Estimates, from a fitted model

# ML-estimated bandgap [eV]; ML-estimated Debye temperature [kelvin]; ML-estimated highest phonon frequency [cm⁻¹]; ML-estimated thermal conductivity [W m⁻¹ K⁻¹]
EuScAgS3 1.8, 270, 310, 1.1
Pb0.1Sr0.9CdGeS4 2.9, 246, 420, 0.9
As0.91GaSb0.09 1.1, 334, 270, 15
Mn0.47Co0.53Sb2O4 2.3, 261, 730, 1.9
MgTl0.1SiCu1.9S4 3.1, 343, 530, 1.3
Hg3As0.98P0.02BrO4 2.8, 167, 770, 0.9
EuTa2BiO8 3.6, 370, 870, 2.4
SrGeN2 3.4, 402, 830, 6.8